Calculated results with some random noise added

approximate HSE06 run on α-quartz SiO2, F in place of one O atom next to S substituting for O (remark: F_O–S_O(+1) has rearranged away from the named sites) finished: position of the +1/-1 level above the VBM = 5.23 eV
approximate HSE06 run on silicon, complex of phosphorus replacing a silicon atom and sulfur replacing a silicon atom finished: binding energy evaluated at the valence band's top = -0.24 eV
approximate HSE06 run on bixbyite In2O3, nearest-neighbor pair of a vacant In site and F in place of one O atom (remark: the host may rearrange around F_O–v_In(+1)) finished: transition level for +1/-2 relative to the VBM = 2.23 eV
approximate HSE06 run on GaN (P63mc), interstitial Ca in the +2 charge state, wurtzite finished: migration barrier (within the (0 0 1) plane) = 1.29 eV